Mo2RhPd [Pmm2] was studied in ML-r²SCAN, where its Ranganathan–Ostoja-Starzewski anisotropy index equals 0.37.